Estimated by a model fitted to DFT

crystal	space group	system	method	remark	result
monoclinic ZrO2	P21/c	As on O's site next to interstitial Cu	surrogate HSE06	shallow levels aren't counted	(0/−2) level relative to the valence band maximum 4.77 eV
monoclinic HfO2	P2_1/c	Mo-on-Hf substitution neighboring a vanadium interstitial	ML-estimated HSE06	shallow levels aren't counted	(+5/+4) level relative to the valence band maximum 1.92 eV